According to ML-r2SCAN+rVV10 with HSE06 band edges, the Os (0001)–quartz-type GeO2 (0001) interface has a Schottky barrier Φn of 0.94 eV. At the ML-r2SCAN+rVV10 with HSE06 band edges level, Ba(110) on LaInO3(010) (orthorhombic perovskite structure) shows a Schottky barrier Φn of 0.95 eV. At the ML-r2SCAN+rVV10 with HSE06 band edges level, the Zn (0001)–YOF (0001) interface shows a Schottky barrier Φn of 2.88 eV. According to ML-r2SCAN+rVV10 with HSE06 band edges, the Fe (110)–YAlO3 (100) interface has a Schottky barrier Φn of 3.04 eV. According to ML-r2SCAN+rVV10 with HSE06 band edges, the Cu (111)–SnO2 (110) interface has a Schottky barrier Φn of -0.15 eV. According to ML-r2SCAN+rVV10 with HSE06 band edges, the Al3Sc (111)–baddeleyite-type ZrO2 (−111) interface has a Schottky barrier Φn of 1.15 eV. According to ML-r2SCAN+rVV10 with HSE06 band edges, Co(0001) on TiO2(110) (rutile structure) has a Schottky barrier Φn of 0.46 eV. According to ML-r2SCAN+rVV10 with HSE06 band edges, the RuAl (110)–β-gallia-type Ga2O3 (010) interface has a Schottky barrier Φn of 0.81 eV. At the ML-r2SCAN+rVV10 with HSE06 band edges level, the RuAl (110)–La-terminated La2SiO5 (010) interface shows a Schottky barrier Φn of 2.38 eV. According to ML-r2SCAN+rVV10 with HSE06 band edges, CuAu(101) on CaO(001) (rock salt structure) has a Schottky barrier Φn of 3.16 eV. According to ML-r2SCAN+rVV10 with HSE06 band edges, the Ir (001)–CaF2 (110) interface has a Schottky barrier Φn of 4.88 eV. According to ML-r2SCAN+rVV10 with HSE06 band edges, the CuZn (110)–Al2SiO5 (101) interface has a Schottky barrier Φn of 2.83 eV.